Formula & Symmetry & Theory & Formation energy from the elements [eV per atom] \\
\hline
ScNbVN & P63mc & ML-r2SCAN & -0.88 \\
CsRb2In6 & Imma & ML-r2SCAN & -0.23 \\
NNiOSc & P4/mmm, #123 & ML-r2SCAN+rVV10 & -1.79 \\
Hg6Sb4Se5Te3 & Cm, #8 & ML-r2SCAN+rVV10 & -0.16 \\
Sr2Ir3PtSi4 & I-4m2 & ML-r2SCAN & -0.91 \\
SrPd2Se3 & P212121 & ML-r2SCAN & -0.98 \\
AgHfLi2Pd2 & P4/mmm, #123 & ML-r2SCAN & -0.43 \\
BeMgO3Zn & P21, #4 & ML-r2SCAN & -2.48 \\
HfRb2S4 & Pbca, #61 & ML-r2SCAN & -1.49 \\
Au3PdSc3 & R-3, #148 & ML-r2SCAN & -0.81 \\
NaSr2AlO4 & Pnma & ML-HSE06 & -2.72 \\
AgCNH2S2 & I-42d, #122 & ML-r2SCAN & -0.08 \\